Estimates, from a fitted model

# ML-estimated thermal conductivity k [W/m·K]
Mg₀.₉Cu₀.₁SiN₂Yb₀.₀₂O₀.₀₃ | 13.4
BiW₂S₄ | 4.77
nickel metasilicate | 7.1
CsSr2S3 | 1.99
Zn₀.₉₉Be₀.₀₁Te | 9.4
Cu₃NbS₃.₈₆Se₀.₁₄ | 3.64
Na₂Cd₂S₃ | 1.58
KCd₂Te₃ | 0.73
sodium zirconate | 4.18
RbSnSb | 1.21
SrSnSb₂ | 2.08
P2₁/c Mg₃As₀.₈P₁.₂O₈ | 3.50
Zr₁.₁₂Ir₀.₉₈Sb₀.₂₇As₀.₆₃ | 4.54
Ba₃Te₂F₁₄ | 0.86
ZrBr4 | 0.93
InSbS₄ | 1.54